Q: What does an ML model of the study of a defect (r2SCAN, against HSE06's band edges) give for interstitial Br in GaAl3N4 [Pmn21] (remark: further charges may be stable)?
A: The ΔH$_{f}$ of the defect at E$_{F}$ = E$_{VBM}$ + E$_{g}$/2 in its most favorable growth limit is 8.7 eV.

Q: What does ML-r2SCAN+rVV10 give for Ho2O2S [P-3m1]?
A: The r2SCAN-BTE orientationally averaged lattice thermal conductivity at room temperature in the isotopically pure limit is 18 W/mK.

Q: What does ML-r2SCAN with HSE06 band edges give for c-BN(001) covered by PdGe (remark: this method failed a lab check)?
A: The n-type SBH is 3.3 eV.

Q: What does ML-r2SCAN give for Rb$_{3}$KMg$_{2}$Sn$_{2}$ [Pm, No. 6]?
A: The static dielectric constant is 15.

Q: What does an ML model of a dielectric-dependent hybrid + SOC give for β-Al0.75Ga1.25O3/β-InGaO3 on β-Al0.5Ga1.5O3(−201) (remark: this method failed a lab check)?
A: The barrier height for holes going from β-Al$_{0.75}$Ga$_{1.25}$O$_{3}$ to β-InGaO$_{3}$ is -0.7 eV.

Q: What does ML-RPBE give for the (11-21) surface of AlGeIn [P-62m]?
A: The E$_{ads}$(H) from RPBE is 0.1 eV.

Q: What does ML-r2SCAN with hybrid band edges give for amorphous In1O0.91N0.39 on GaN (remark: a learned potential made the glass; this method failed a lab check)?
A: The conduction-edge offset (In$_{1}$O$_{0.91}$N$_{0.39}$ relative to GaN) is -1.5 eV.

Q: What does ML-r2SCAN give for Hf3In2C2Hg2 [R-3m]?
A: The formation enthalpy is -0.6 eV/atom.

Q: What does ML-r2SCAN give for the neutral Zn vacancy in Ti$_{2}$Zn [I4/mmm, No. 139] (Zn-rich)?
A: The ΔE$_{f}$ is 2.0 eV.

Task: estimate the ML-r2SCAN result for ZnAu$_{2}$Se$_{4}$ [Fddd, No. 70].
Answer: predicted band gap 0.5 eV

Task: estimate the ML-r2SCAN with HSE06's shift result for melt-quenched amorphous boron trioxide (remark: a learned potential made the glass; this method failed a lab check).
Answer: predicted E$_{g}$ (Tauc) 8.1 eV

Task: estimate the ML-GW (G0W0@r2SCAN) result for Mn$_{3}$Cu$_{8}$Sb$_{8}$S$_{9}$O$_{8}$ [P2$_{1}$, No. 4].
Answer: predicted band gap 1.1 eV